ML-r²SCAN gives HfNbAl$_{27}$Ga$_{6}$ (space group P2/c) a plasma energy ħω_p of 4.6 eV.